Surrogate-model predictions

formula & system & functional & remark & charge-state transition level (+3/+2) referenced to the VBM [eV] \\
\hline
monoclinic hafnium dioxide & Co–W defect pair (Co$_\text{i}$–W$_\text{Hf}$) & surrogate HSE & shallow levels aren't counted & 2.57 \\